Provenance: each value below was estimated by a machine-learned model emulating the named method, and none was calculated or measured. Some random noise has been added.

Result for the Pt(001)/In2O3(0001) (corundum type) junction incorporating H at 1/4 monolayer coverage (remark: this method failed a lab check: a work of adhesion's change between two substrates), ML-estimated r2SCAN+rVV10 level, work of separation (relaxed separated slabs minus the joined interface, per unit area, with the impurity on its preferred side): 1.4 J/m².
Using ML-estimated r2SCAN+rVV10, we find that the interfacial work of separation (both surfaces relaxed, impurity retained by the one that binds it more strongly) for Au(001) on rutile-type SnO2(100) with 5.5 F atoms per square nanometre where the two meet (remark: this method failed a lab check: a work of adhesion's change between two substrates) is 2.0 J/m².
System: FeB-type TiB(210) coated with Ti(0001), with 4.3 atoms of Cl per square nanometre at the boundary (remark: this method has passed no lab check, and failed one on pairs that react); functional: ML-estimated r2SCAN+rVV10; relaxed adhesion energy (work per area to split the interface, minimized over which surface keeps the impurity): 2.3 J/m².
ML-estimated DFT (r2SCAN) puts the relaxed separation work for the Rh(001)-on-zircon-type ScPO4(100) interface carrying 1.1e15 Cl atoms per square centimetre (remark: not checked against measurements) at 0.08 J/m².
Modelling Pd(111) in contact with ZrO2(111) (baddeleyite type) across an interface containing B impurities at 1.3e15 cm⁻² (remark: not checked against measurements) with ML-estimated DFT (r2SCAN), one finds that the relaxed film-substrate work of separation is 1.1 J/m².
Method: ML-estimated DFT (r2SCAN); property: relaxed separation energy per unit area; structure: a layer of Cu(001) on a substrate of CrB-type TaB(111) with C at 12.9 atoms per nm² sandwiched between them (remark: not checked against measurements); value: 1.63 J/m².
The ML-estimated r2SCAN+rVV10 relaxed work of separation (impurity left on the energetically preferred surface) for the Bi(0001)/Ti-terminated 211 MAX-type Ti2AlN(0001) boundary decorated with S at an areal density of 9.0 nm^-2 (remark: this method has passed no lab check, and failed one on pairs that react) is 0.5 J/m².
ML-estimated r2SCAN+rVV10 work of adhesion (energy per area to part the interface into relaxed surfaces, leaving the impurity where the energy is lower) for W(110) in contact with rock salt-type MgO(001) across an interface containing B at 13.6 atoms per nm² (remark: this method failed a lab check: a work of adhesion's change between two substrates): 0.8 J/m².
ML-estimated DFT (r2SCAN) predicts the impurity-modified work of separation for an interface holding H at a coverage of 0.88 ML between Au(111) and TiSi2(001) (C49 type) (remark: not checked against measurements) to be 0.9 J/m².
The ML-estimated DFT (r2SCAN) relaxed work of separation for Pd(001) in contact with delafossite-type PtCoO2(11-20) across an interface containing an amount of H equivalent to 0.18 ML (remark: not checked against measurements) is 1.90 J/m².
